{"compound": "crystalline MoAl/a-HfO2", "method": "ML-r2SCAN", "remark": "a learned potential made the glass", "unrelaxed W_sep [J/m2]": 2.35}
{"compound": "orthorhombic RaZr2Sb3", "space_group": "No. 71", "method": "ML-r2SCAN", "formation energy per atom [eV/atom]": -0.89}
{"compound": "Ba3As6Si4O26", "space_group": "P-62m", "method": "ML-GW (G0W0 from r2SCAN)", "predicted band gap E_g [eV]": 6.61}
{"compound": "monoclinic LiHoCdP2", "space_group": "No. 10", "system": "P on the Ho site (P(Ho))", "method": "ML-HSE06", "remark": "further charges may be stable; 4f levels left out", "trap level E_t − E_v (-1/0) [eV]": 1.04}